Formula	Space group	Case	Functional	Remark	Result
Ge0.875Si0.125/Ga0.6875Al0.3125As heterojunction on a (001) GaAs substrate	-	-	ML-HSE06 + SOC	this method failed a lab check	barrier height for holes going from Si0.125Ge0.875 to Al0.3125Ga0.6875As 0.68 eV
film of Ba on β-Ga2O3 (100)	-	-	ML-r²SCAN	-	energy per unit interface area -4.15 J/m2
Tl(0001) on YF3(001) (β-YF3 structure)	-	-	ML-r2SCAN+rVV10 with HSE06 band edges	-	electron injection barrier 3.84 eV
LaSc0.25Ga0.75O3/LaLu0.75Al0.25O3 heterojunction on a (001) Ba0.5Pb0.5Hf0.75Ti0.25O3 substrate	-	-	an ML model of a dielectric-dependent hybrid + SOC	this method failed a lab check	barrier height for holes going from LaGa0.75Sc0.25O3 to LaAl0.25Lu0.75O3 -0.34 eV
TlCr5SiPtS9	C2/m	(100) surface, from the bulk band edges	ML-r²SCAN	-	ionization potential 5.12 eV
MoB2 (10−14) (rhombohedral MoB2 type)/Cr (110) interface	-	-	ML-r2SCAN+rVV10	this method failed a lab check	work of separation 4.17 J/m2
La4BiSb3Te2S2	P4mm	-	ML-r2SCAN+rVV10	-	E_form -1.62 eV/atom
Y3In5S12(10-1) surface	P21/m	from the bulk band edges	ML-r²SCAN	-	ionization potential 6.34 eV
V2C (111) (ζ-Fe2N type)/Hf (0001) interface	-	-	ML-r2SCAN+rVV10	this method failed a lab check	work of separation 4.24 J/m2
Hf (0001)/1L-MoSSe (Se side down) contact	-	-	ML-r2SCAN+rVV10	-	unrelaxed work of separation W_sep 2.12 J/m2
Sc2AgZn2(110) surface	P4/mbm	-	ML-r²SCAN	-	work function 3.84 eV
La3PTe2	P-1	-	ML-PBEsol	-	shear elastic modulus 31.3 GPa